Surrogate-model predictions

At the ML-r2SCAN+rVV10 level, Cmc2₁ Ag₅SbS₄(010)/I4/mmm Bi₂O₂Se(103) shows an interfacial work of separation of 0.6 J/m^2.
According to ML-r2SCAN+rVV10, R-3m RbHoSe₂(10-11)/Fm-3m GeTe(100) has an interfacial work of separation of 0.4 J/m^2.
At the ML-r2SCAN+rVV10 level, P-3m1 CaMg2Bi2(0001) on Pnma SnSe(100) shows an interfacial work of separation of 0.6 J/m^2.
According to ML-r2SCAN+rVV10, P-62m Pd₂Si(0001)/P-3m1 Nd₂O₃(0001) (remark: this method failed a lab check: work of separation) has an interfacial work of separation of 1.3 J/m^2.
According to ML-r2SCAN+rVV10, F-43m BAs(110)/P4₂/mnm MgTa₂O₆(101) has an interfacial work of separation of 1.1 J/m^2.
According to ML-r2SCAN+rVV10, I4/mmm Sm2O2Te(101) on P-3m1 La2O3(0001) has an interfacial work of separation of 1 J/m^2.
At the ML-r2SCAN+rVV10 level, R-3 Mo3Te4(10-11) on Fd-3m Bi2Ir2O7(100) shows an interfacial work of separation of 1.1 J/m^2.
At the ML-r2SCAN+rVV10 level, R-3m Y₂C(0001)/P4₂/mnm CrO₂(110) shows an interfacial work of separation of 4.7 J/m^2.